Machine-learning estimates, not calculations

Q: What does estimated DFT-HSE06 give for B on Si's site next to Te on Si's site in 4H-SiC (space group P63mc)?
A: The binding energy (positive if they attract) (B_Si(-1) + Te_Si(0) → B_Si–Te_Si(-1)) is 0.41 eV.

Q: What does surrogate DFT-HSE06 give for Mo on Ga's site next to Ti on Ga's site in beta-Ga2O3 (space group C2/m)?
A: The binding energy (positive if they attract) (Mo_Ga(+1) + Ti_Ga(+1) → Mo_Ga–Ti_Ga(+2)) is -0.32 eV.

Q: What does ML-estimated DFT-HSE06 give for Li on Al's site next to interstitial Cl in α-Al2O3 (space group R-3c)?
A: The binding energy (positive if they attract) (Li_Al(-1) + Cl_i(+1) → Li_Al–Cl_i(0)) is 2.07 eV.

Task: estimate the ML-estimated DFT-HSE06 result for the Na–vacancy complex (Na_i–V_Si) in diamond cubic Si.
Answer: binding energy (positive if they attract) (v_Si(-2) + Na_i(+1) + e⁻ → v_Si–Na_i(-2)) 1.46 eV

Task: estimate the surrogate DFT-HSE06 result for Se on O's site next to interstitial Na in α-quartz SiO2 (space group P3221).
Answer: binding energy (positive if they attract) (Se_O(0) + Na_i(-1) → Se_O–Na_i(-1)) 1.22 eV

Q: What does surrogate DFT-HSE06 give for the Cu–C complex (Cu_La–C_O) in hexagonal La2O3?
A: The binding energy (positive if they attract) (Fermi level at mid-gap) is 3.35 eV.

Task: estimate the ML-DFT-HSE06 result for F on O's site next to Li on Hf's site in HfZrO4 (space group Pc) (an ordered alloy).
Answer: binding energy (positive if they attract) (between neutral defects) 4.96 eV

Task: estimate the ML-estimated DFT-HSE06 result for the Cu–W complex (Cu_i–W_Hf) in o-HfO2 (space group Pca21).
Answer: binding energy (positive if they attract) (W_Hf(+2) + Cu_i(+2) → W_Hf–Cu_i(+4)) -0.34 eV

Q: What does estimated DFT-HSE06 give for the F–C complex (F_N–C_Ga) in wurtzite GaN?
A: The binding energy (positive if they attract) (C_Ga(+1) + F_N(+2) → C_Ga–F_N(+3)) is 0.68 eV.

Q: What does ML-predicted DFT-HSE06 give for Mg on B's site next to P on B's site in h-BN (space group P63/mmc)?
A: The binding energy (positive if they attract) (Mg_B(0) + P_B(+2) → Mg_B–P_B(+2)) is 1.11 eV.

Q: What does ML-estimated DFT-HSE06 give for As on N's site next to Y on Al's site in wurtzite AlN (space group P63mc)?
A: The binding energy (positive if they attract) (Fermi level at the valence band's top) is 0.96 eV.

Q: What does estimated DFT-HSE06 give for the W–Cu complex (W_Ti–Cu_Ti) in rutile TiO2?
A: The binding energy (positive if they attract) (Cu_Ti(-3) + W_Ti(0) → Cu_Ti–W_Ti(-3)) is 0.11 eV.

Task: estimate the ML-predicted DFT-HSE06 result for the F–C complex (F_Te–C_Zn) in cubic ZnTe.
Answer: binding energy (positive if they attract) (C_Zn(-2) + F_Te(-1) → C_Zn–F_Te(-3)) 0.73 eV

Task: estimate the ML-estimated DFT-HSE06 result for In on Zr's site next to Sr on Zr's site in monoclinic ZrO2 (space group P21/c).
Answer: binding energy (positive if they attract) (between neutral defects) 0.85 eV

Q: What does ML-predicted DFT-HSE06 give for C on Ge's site next to interstitial Mn in rutile GeO2 (space group P42/mnm)?
A: The binding energy (positive if they attract) (between neutral defects) is 1.82 eV.

Task: estimate the ML-estimated DFT-HSE06 result for C on Al's site next to Sc on La's site in rhombohedral LaAlO3 (space group R-3c).
Answer: binding energy (positive if they attract) (between neutral defects) 0.26 eV

Task: estimate the ML-estimated DFT-HSE06 result for the Ge–As complex (Ge_In–As_Ga) in monoclinic indium gallium zinc oxide (InGaZnO4) (space group P2/m) (chemically ordered alloy).
Answer: binding energy (positive if they attract) (between neutral defects) 0.04 eV

Task: estimate the ML-predicted DFT-HSE06 result for the vacancy–In complex (V_S–In_Mo) in 2H-MoS2 (space group P63/mmc).
Answer: binding energy (positive if they attract) (In_Mo(-1) + v_S(0) + h⁺ → In_Mo–v_S(0)) 0.65 eV

Task: estimate the estimated DFT-HSE06 result for the O–Mn complex (O_As–Mn_Ga) in zincblende GaAs (space group F-43m).
Answer: binding energy (positive if they attract) (Mn_Ga(-1) + O_As(0) → Mn_Ga–O_As(-1)) 0.73 eV

Q: What does estimated DFT-HSE06 give for F on O's site next to interstitial Co in bixbyite In2O3 (space group Ia-3)?
A: The binding energy (positive if they attract) (F_O(+1) + Co_i(+2) → F_O–Co_i(+3)) is -0.76 eV.

Task: estimate the ML-estimated DFT-HSE06 result for Ga on O's site next to a vacancy of O in wurtzite ZnO (space group P63mc).
Answer: binding energy (positive if they attract) (Ga_O(+1) + v_O(+2) → Ga_O–v_O(+3)) -0.06 eV